compound & space group & case & theory & result \\
\hline
cubic ZnIn$_7$GePt$_3$ & Pm$\bar{3}$m & - & ML-r²SCAN & interband ε$_2$ at 0.5 eV 101 \\
orthorhombic V$_4$WB$_2$P$_2$ & Cmce & - & ML-r²SCAN & 650 nm reflectance 54.8 % \\
triclinic SrMgAs$_2$O$_7$ & P$\bar{1}$ & neutral arsenic vacancy (VAs), As-rich & ML-r²SCAN & ΔM$_{tot}$ 1.00 Bohr magnetons \\
Rb3BiAs6Se12 & P-3 & - & ML-r²SCAN+rVV10 and r²SCAN & E$_b$ (electron polaron) 20 meV \\
monoclinic Ac(OH)$_2$F & P2/c & - & ML-r²SCAN & cohesive energy E$_c$ 5.09 eV/atom \\
cubic MnGe & P2$_1$3 & neutral germanium vacancy (VGe), Ge-rich & ML-r²SCAN & unrelaxed E$_{form}$ 1.13 eV \\
Sr2Au7Ti & P-4m2 & - & ML-r²SCAN & lowest principal unscreened plasma frequency 2.59 eV \\
Ba8Au3 & R-3 & - & ML-r²SCAN & figure of merit ρλ along the optimal transport axis 41.6 ×10⁻¹⁶ Ω m² \\
rhombohedral Zr$_6$AuNi & R$\bar{3}$m & - & ML-r²SCAN & magnetization 0.036 T \\
CaMoTe3F & P3m1, trigonal & - & ML-r²SCAN+rVV10 & m* of holes parallel to the (001) plane 1.04 m0 \\
monoclinic Y$_2$CoMnO$_6$ & P2$_1$/c & - & ML-r²SCAN+U & formation energy E$_f$ calculated with spin–orbit coupling (SOC) -2.86 eV/atom \\
orthorhombic La$_4$Y$_6$ZrIn$_6$ & Pbcn & - & ML-r²SCAN & average interband ε₂ between 800 and 2500 nm 39.1 \\